rubidium peroxide (Rb2O2) [Cmce]
functional: ML-r²SCAN
electron effective mass m*: 0.76 m_e

Ba2SrBi2 [P-3m1]
functional: ML-r2SCAN+rVV10
electron effective mass m*: 0.31 m_e

K2LaNpTe4 (potassium lanthanum neptunium telluride) [P2/m]
functional: ML-r2SCAN+rVV10
electron effective mass m*: 0.62 m_e

HgUO4 (mercury uranium oxide) [Pc]
functional: ML-r2SCAN+rVV10
electron effective mass m*: 13.1 m_e